Properties predicted by machine learning for real and hypothetical materials (not calculations).

ML-r²SCAN run on RhPd on amorphous SiO2 (remark: a learned potential made the glass) finished: work per unit area to separate the interface without relaxation = 0.45 J/m²